Estimates, from a fitted model

# ML-estimated average atomic volume [Å³]
Pr0.96Ce0.04TlPd | 23
C7H8AuClO2 | 11.0
Ba2MgBrO2 | 22
Tm3GaO [No. 221] | 19.8
Ca2Nb2Fe2O9 | 12.2
F12MgNa6Zr | 12.7
C13H8K2O | 11.4
Yb3Cu6Al5 | 17.1
Rb6Mo2ClO7F3 | 21
PrSi6Mo6 | 15.4
ZrCuH8Re2NBr6 | 17.8
Ho0.95Eu0.05H2ClO2 | 11.8
Fe2Ba(BO3)2 | 12.0
Eu3Al2Ni7 | 16.1
Ge0.98Sn0.02Sb | 26
SmVS4 | 22